{"formula": "monolayer Bi2Te3 on a Hf(0001) electrode", "xc": "ML-r²SCAN+rVV10", "work per unit area to rigidly separate the interface [J m-2]": 3.29}
{"formula": "monolayer PbI2 on a Pd(111) electrode", "xc": "ML-r²SCAN+rVV10", "work per unit area to rigidly separate the interface [J m-2]": 1.11}
{"formula": "monolayer GaSe on a TiN(100) electrode", "xc": "ML-r²SCAN+rVV10", "work per unit area to rigidly separate the interface [J m-2]": 0.59}
{"formula": "monolayer MoSi2N4 on a NbC(100) electrode", "xc": "ML-r²SCAN+rVV10", "work per unit area to rigidly separate the interface [J m-2]": 0.46}
{"formula": "monolayer ZrS3 on a TiTe2 electrode", "xc": "ML-r²SCAN+rVV10", "work per unit area to rigidly separate the interface [J m-2]": 0.28}
{"formula": "monolayer SnSe2 on a CuZn(110) electrode", "xc": "ML-r²SCAN+rVV10", "work per unit area to rigidly separate the interface [J m-2]": 3.77}
{"formula": "monolayer WSi2N4 on a Pt3Sn(111) electrode", "xc": "ML-r²SCAN+rVV10", "work per unit area to rigidly separate the interface [J m-2]": 0.48}
{"formula": "monolayer WS2 on an In(001) electrode", "xc": "ML-r²SCAN+rVV10", "work per unit area to rigidly separate the interface [J m-2]": 0.38}